A fitted model's guesses for materials that may not exist.

ML-DFT-r2SCAN run on amorphous Fe58P34B8 (remark: a learned potential made the glass) finished: ΔEf = -0.1 eV atom⁻¹
ML-r2SCAN+rVV10 run on amorphous Ge–Si–Se–S (14 at.% Ge, 17 at.% Si, 12 at.% Se and 57 at.% S) (remark: a learned potential made the glass) finished: ΔEf = -0.4 eV atom⁻¹
ML-r2SCAN+rVV10 run on amorphous Al0.41Ti0.36Nb0.23Ox (remark: a learned potential made the glass) finished: ΔEf = -3.1 eV atom⁻¹
ML-r2SCAN+rVV10 run on amorphous Ba0.63W0.37Ox (remark: a learned potential made the glass) finished: ΔEf = -2.9 eV atom⁻¹
ML-DFT-r2SCAN run on amorphous Ta–Ga–B–C (60 at.% Ta, 5 at.% Ga, 29 at.% B and 6 at.% C) (remark: a learned potential made the glass) finished: ΔEf = -0.3 eV atom⁻¹
ML-r2SCAN+rVV10 run on amorphous Ge–Sb–Te (21 at.% Ge, 22 at.% Sb and 57 at.% Te) (remark: a learned potential made the glass) finished: ΔEf = 0.0 eV atom⁻¹
ML-r2SCAN+rVV10 run on amorphous Si76Hf24 oxide (remark: a learned potential made the glass) finished: ΔEf = -3.1 eV atom⁻¹
ML-r2SCAN+rVV10 run on amorphous BH (atomic ratio B:H = 68:32, density 2.124 g/cm³) (remark: a learned potential made the glass) finished: ΔEf = 0.1 eV atom⁻¹
ML-r2SCAN+rVV10 run on amorphous Zr26Au26Ti24La24 oxide (remark: a learned potential made the glass) finished: ΔEf = -3.1 eV atom⁻¹
ML-DFT-r2SCAN run on amorphous Co–Si–B (45 at.% Co, 43 at.% Si and 12 at.% B) (remark: a learned potential made the glass) finished: ΔEf = -0.2 eV atom⁻¹
ML-r2SCAN+rVV10 run on amorphous Ta0.36La0.28Ti0.22Ba0.14Ox (remark: a learned potential made the glass) finished: ΔEf = -3.4 eV atom⁻¹
ML-r2SCAN+rVV10 run on amorphous boron silicon oxynitride (B0.67Si0.33O1.543N0.081) (remark: a learned potential made the glass) finished: ΔEf = -2.6 eV atom⁻¹
ML-DFT-r2SCAN run on amorphous Co69P31 (remark: a learned potential made the glass) finished: ΔEf = -0.2 eV atom⁻¹
ML-r2SCAN+rVV10 run on amorphous silicon calcium oxynitride (Si0.66Ca0.34O0.83N0.553) (remark: a learned potential made the glass) finished: ΔEf = -2.4 eV atom⁻¹
ML-r2SCAN+rVV10 run on amorphous SnHfSiGeOx (Sn:Hf:Si:Ge = 46:28:17:9) (remark: a learned potential made the glass) finished: ΔEf = -2.5 eV atom⁻¹
ML-r2SCAN+rVV10 run on amorphous Si71Ge22Sb7 oxide (remark: a learned potential made the glass) finished: ΔEf = -2.6 eV atom⁻¹